Crystal & Functional & Remark & Formation energy [eV/atom] \\
\hline
amorphous Si61Ti39 oxide & ML-r²SCAN+rVV10 & a learned potential made the glass & -3.1 \\